At the ML-r2SCAN+rVV10 level, orthorhombic perovskite-type CaTiO3(100) covered by Al3Sc(111) (remark: this method failed a lab check) shows a work of separation of 1.34 J/m².

According to ML-r2SCAN+rVV10, Li(110) on Al2O3(01−12) (corundum structure) (remark: this method failed a lab check) has a work of separation of 1.43 J/m².

According to ML-r2SCAN+rVV10, TiO2(110) (rutile type) covered by Co(0001) (remark: this method failed a lab check) has a work of separation of 1.41 J/m².

At the ML-r2SCAN+rVV10 level, ζ-Fe2N-type V2C(110) covered by TiAl(101) (remark: this method failed a lab check) shows a work of separation of 4.01 J/m².

At the ML-r2SCAN+rVV10 level, Si3N4(10−10) (β-silicon nitride type) covered by Pt3Sn(111) (remark: this method failed a lab check) shows a work of separation of 2.35 J/m².

At the ML-r2SCAN+rVV10 level, B-terminated aluminium diboride-type MgB2(10−14) covered by Cu(111) (remark: this method failed a lab check) shows a work of separation of 2.50 J/m².

According to ML-r2SCAN+rVV10, Ca-terminated orthorhombic perovskite-type CaSnO3(010) covered by Mg(0001) (remark: this method failed a lab check) has a work of separation of 0.92 J/m².

According to ML-r2SCAN+rVV10, ZrO2(101) (tetragonal zirconia type) covered by Cu(001) (remark: this method failed a lab check) has a work of separation of 1.05 J/m².

According to ML-r2SCAN+rVV10, wurtzite-type BeO(10−10) covered by Pb(001) (remark: this method failed a lab check) has a work of separation of 0.33 J/m².

According to ML-r2SCAN+rVV10, Ag(111) on HfSi(111) (FeB structure) (remark: this method failed a lab check) has a work of separation of 2.17 J/m².

At the ML-r2SCAN+rVV10 level, delafossite-type PdCoO2(01−12) covered by CuAu(101) (remark: this method failed a lab check) shows a work of separation of 1.74 J/m².

According to ML-r2SCAN+rVV10, N-terminated δ-MoN-type MoN(11−20) covered by Ir(111) (remark: this method failed a lab check) has a work of separation of 2.40 J/m².

According to ML-r2SCAN+rVV10, Si3N4(10−10) (β-silicon nitride type) covered by In(101) (remark: this method failed a lab check) has a work of separation of 1.50 J/m².

According to ML-r2SCAN+rVV10, Pd-terminated delafossite-type PdCoO2(0001) covered by Os(0001) (remark: this method failed a lab check) has a work of separation of 5.34 J/m².

According to ML-r2SCAN+rVV10, rutile-type OsO2(110) covered by Pt(001) (remark: this method failed a lab check) has a work of separation of 2.16 J/m².

At the ML-r2SCAN+rVV10 level, Al(111) on MoO2(−101) (tugarinovite structure) (remark: this method failed a lab check) shows a work of separation of 1.88 J/m².

At the ML-r2SCAN+rVV10 level, thortveitite-type Y2Si2O7(110) covered by NiAl(110) (remark: this method failed a lab check) shows a work of separation of 0.96 J/m².

At the ML-r2SCAN+rVV10 level, Pb(001) on YPO4(100) (zircon structure) (remark: this method failed a lab check) shows a work of separation of 0.41 J/m².

According to ML-r2SCAN+rVV10, Pt3Sn(111) on HfO2(−111) (baddeleyite structure) (remark: this method failed a lab check) has a work of separation of 1.07 J/m².

According to ML-r2SCAN+rVV10, FeB-type HfSi(111) covered by Mo(110) (remark: this method failed a lab check) has a work of separation of 4.21 J/m².

At the ML-r2SCAN+rVV10 level, V(110) on Hf-ended SrHfO3(010) (orthorhombic perovskite structure) (remark: this method failed a lab check) shows a work of separation of 2.04 J/m².

At the ML-r2SCAN+rVV10 level, Re(0001) on NaF(110) (rock salt structure) (remark: this method failed a lab check) shows a work of separation of 0.63 J/m².

According to ML-r2SCAN+rVV10, CuPd(110) on MoSi2(001) (molybdenum disilicide structure) (remark: this method failed a lab check) has a work of separation of 3.89 J/m².

At the ML-r2SCAN+rVV10 level, orthorhombic perovskite-type LaGaO3(120) covered by Na(110) (remark: this method failed a lab check) shows a work of separation of 0.94 J/m².

According to ML-r2SCAN+rVV10, rock salt-type KCl(001) covered by Fe(110) (remark: this method failed a lab check) has a work of separation of 0.45 J/m².

At the ML-r2SCAN+rVV10 level, rock salt-type ScN(001) covered by Pd(111) (remark: this method failed a lab check) shows a work of separation of 2.16 J/m².

According to ML-r2SCAN+rVV10, NiAl(110) on Al2O3(11−20) (corundum structure) (remark: this method failed a lab check) has a work of separation of 1.27 J/m².

According to ML-r2SCAN+rVV10, β-YF3-type YF3(010) covered by Al(001) (remark: this method failed a lab check) has a work of separation of 0.23 J/m².

According to ML-r2SCAN+rVV10, Sn(100) on BaO-ended BaTiO3(001) (cubic perovskite structure) (remark: this method failed a lab check) has a work of separation of 0.49 J/m².

At the ML-r2SCAN+rVV10 level, Al-terminated aluminium diboride-type AlB2(10−14) covered by Mo(110) (remark: this method failed a lab check) shows a work of separation of 3.94 J/m².

At the ML-r2SCAN+rVV10 level, Os(0001) on LaAlO3(10−14) (rhombohedral perovskite structure) (remark: this method failed a lab check) shows a work of separation of 1.43 J/m².

At the ML-r2SCAN+rVV10 level, MnP-type PtSi(210) covered by Al(111) (remark: this method failed a lab check) shows a work of separation of 2.12 J/m².